Estimated by a model fitted to DFT

cubic diamond (C), Al on the C site next to Mn substituting for C | ML-HSE06 (remark: shallow levels aren't counted) | transition level above valence band (+1/0) 2.35 eV
monoclinic HfO2, Nb on Hf's site next to interstitial Li | ML-estimated HSE06 | Fermi-level-dependent binding energy at the host's own trapped hole's level -0.09 eV
2H-MoS2 (P63/mmc), complex of Be substituting for Mo and a Nb_Mo substitution | ML-HSE06 | charge-conserving binding energy for Be_Mo(-2) + Nb_Mo(-1) → Be_Mo–Nb_Mo(-3) -0.87 eV
SiC, I substituting Si and migrating via a Si vacancy, q = -2, 4H | ML-predicted HSE06 | migration barrier 4.17 eV
rock-salt MgO, vacant oxygen site beside arsenic at an oxygen site | ML-estimated HSE06 (remark: shallow levels aren't counted) | transition level above valence band (+3/+2) 1.35 eV
InGaZnO4 (P2/m), interstitial F next to interstitial vanadium (V, which isn't a vacancy), an ordered alloy | ML-predicted HSE06 (remark: shallow levels aren't counted) | transition level below conduction band (+2/+1) 0.88 eV
w-AlN, substitutional Nb on the Al sublattice next to Re replacing an Al atom | ML-HSE06 | association energy for Nb_Al(+1) + Re_Al(+1) → Nb_Al–Re_Al(+2) 0.29 eV
α-Al2O3, one Zr atom in place of a host Al atom with interstitial Mn as its nearest neighbour | surrogate HSE06 (remark: shallow levels aren't counted) | ε(-1/-2) above the valence band maximum 7.8 eV
SiO2 (P3221), migration of interstitial Br, α-quartz, charge +1 | ML-estimated HSE06 | migration enthalpy 0.57 eV
ZnTe (F-43m), P_Te substitutional defect directly beside one N atom in an interstitial position | estimated HSE06 | binding energy of the complex formed via P_Te(-1) + N_i(+1) → P_Te–N_i(0) 1.17 eV
zinc-blende ZnS, complex of a Ge_Zn substitution and interstitial beryllium | ML-predicted HSE06 | charge-neutral pair binding energy 0.76 eV
cassiterite (SnO2), substitutional Si on the Sn site paired with an extra Ni atom between lattice sites at nearest-neighbour distance | surrogate HSE06 (remark: shallow levels aren't counted) | transition level below conduction band (+3/+2) 2.76 eV